According to ML-r2SCAN meta-GGA, the (110) surface of MgAu2Ga [Fm-3m] has a γ_surf of 0.72 J/m2.
At the ML-r2SCAN+rVV10 level, the (001) surface of Ca2PdH4 [P1] shows a γ_surf of 0.80 J/m2.
According to ML-r2SCAN meta-GGA, a (111)-oriented Ta2GaLaCa4O12 surface [No. 55] has a γ_surf of 1.32 J/m2.
According to ML-r2SCAN meta-GGA, a (110)-oriented In2Au15Cu2Zn surface [No. 12] has a γ_surf of 0.91 J/m2.
According to ML-r2SCAN meta-GGA, a (10-1)-oriented Al6Li8Sr3Si6O30 surface [No. 1] has a γ_surf of 1.05 J/m2.
According to ML-r2SCAN meta-GGA, a (111)-oriented Pt2Ba surface [No. 227] has a γ_surf of 0.92 J/m2.
At the ML-r2SCAN meta-GGA level, a (100)-oriented Hg4PdSr surface [No. 63] shows a γ_surf of 0.56 J/m2.
According to ML-DFT (PBEsol), the (118) surface of NdGdCd6 [I4/mmm] has a γ_surf of 0.95 J/m2.
At the ML-r2SCAN meta-GGA level, the (100) surface of InNbC2 [Pnma] shows a γ_surf of 1.04 J/m2.
At the ML-r2SCAN meta-GGA level, a (111)-oriented Zn2Co2Ba surface [No. 70] shows a γ_surf of 0.72 J/m2.
According to ML-r2SCAN meta-GGA, a (0001)-oriented Mg6B2N surface [No. 164] has a γ_surf of 0.70 J/m2.
According to ML-r2SCAN meta-GGA, a (211)-oriented TiCuLaBaO6 surface [No. 51] has a γ_surf of 1.10 J/m2.
At the ML-r2SCAN meta-GGA level, a (20-1)-oriented GaZn4Pt5 surface [No. 12] shows a γ_surf of 1.41 J/m2.
According to ML-r2SCAN meta-GGA, a (20-1)-oriented Au2P2Se6 surface [No. 12] has a γ_surf of 0.08 J/m2.
At the ML-r2SCAN meta-GGA level, a (110)-oriented AlLaSrGeO6 surface [No. 216] shows a γ_surf of 1.55 J/m2.
According to ML-r2SCAN meta-GGA, a (012)-oriented In2LaSr3 surface [No. 26] has a γ_surf of 0.60 J/m2.